# Values estimated by a neural network for known or invented materials

| Compound | Space group | Method | Remark | Lower limit of lattice thermal conductivity [W/m·K] |
|---|---|---|---|---|
| La12Bi8SeS3 | Immm | ML-r²SCAN+rVV10 | probably metallic, and in good metals electrons carry most of the heat | 0.434 |
| YSc3Al8 | R3m, no. 160 | ML-r2SCAN | probably metallic, and in good metals electrons carry most of the heat | 1.37 |
| Zr2SeO4(PO4)2 | Pbcn | ML-r2SCAN | - | 1.09 |
| C9H16ErNaO9 | P-1 | ML-r²SCAN+rVV10 | - | 1.01 |
| YScCo2C2 | R-3m, no. 166 | ML-r2SCAN | probably metallic, and in good metals electrons carry most of the heat | 1.28 |
| Ca2Mo3O8 | P-1, no. 2 | ML-r²SCAN+U | - | 1.25 |
| LiAl2GaRh6 | P1, no. 1 | ML-r2SCAN | probably metallic, and in good metals electrons carry most of the heat | 1.18 |
| DyCrTeO6 | P-31c, no. 163 | ML-r²SCAN+U | - | 1.42 |
| Cs2AgAsSe4 | Fddd, no. 70 | ML-r²SCAN+rVV10 | - | 0.253 |
| MgTaO4 | P6/mmm, no. 191 | ML-r2SCAN | probably metallic, and in good metals electrons carry most of the heat | 1.28 |
| Si7P4 | P-6m2, no. 187 | ML-r2SCAN | - | 0.98 |
| AcGaAl4Cu2 | P6322 | ML-r2SCAN | probably metallic, and in good metals electrons carry most of the heat | 0.90 |
| Ag2Au3In | R32, no. 155 | ML-r2SCAN | probably metallic, and in good metals electrons carry most of the heat | 0.447 |
| Sr2Ag2AsP | P-6m2 | ML-r2SCAN | - | 0.628 |
| Sr8AlV2Ga9Pt2 | P3m1, no. 156 | ML-r2SCAN | probably metallic, and in good metals electrons carry most of the heat | 0.542 |
| La2RhGa10 | I4/mmm, no. 139 | ML-r2SCAN | probably metallic, and in good metals electrons carry most of the heat | 0.678 |
| Sr3Cr2MnO9 | C2, no. 5 | ML-r²SCAN+U | - | 1.80 |
| CaLaS4 | C2/m, no. 12 | ML-r2SCAN | - | 0.642 |
| Cs4Pb8Sn | I4mm | ML-r²SCAN+rVV10 | - | 0.200 |
| GeSbAsTe5 | Pnma, no. 62 | ML-r²SCAN+rVV10 | - | 0.300 |
| RbKO | R-3m, no. 166 | ML-r2SCAN | - | 0.474 |
| FeCuSi | P4/nmm, no. 129 | ML-r2SCAN | probably metallic, and in good metals electrons carry most of the heat | 1.28 |
| PtCu | Pm-3m, no. 221 | ML-r2SCAN | probably metallic, and in good metals electrons carry most of the heat | 0.810 |
| PbErCuSe3 | Pnma, no. 62 | ML-r2SCAN | - | 0.470 |